tetragonal CeRh2Se2 (P-42m)
functional: ML-r²SCAN
unscreened plasma frequency: 2.13 eV

hexagonal Ca2NiPt3Al4 (P6_3/m)
functional: ML-r²SCAN
unscreened plasma frequency: 4.11 eV